{"compound": "InGaTeO6", "space_group": "P-31c", "method": "ML-r2SCAN", "CB1–CB2 separation [eV]": 2.35}
{"compound": "CuMgScSe3", "space_group": "#11", "method": "ML-r2SCAN", "predicted hydrostatic deformation potential of the lowest direct gap (dE/d ln V) [eV]": 0.47}